O5TeTi3 [P21/m, monoclinic] by ML-r2SCAN+rVV10 → formation energy per atom -2.89 eV/atom